Surrogate-model predictions

CuAu (101)/LaInO3 (100) interface
functional: ML-r2SCAN+rVV10
remark: this method failed a lab check: a work of adhesion's change between two substrates
work of separation: 1.17 J/m²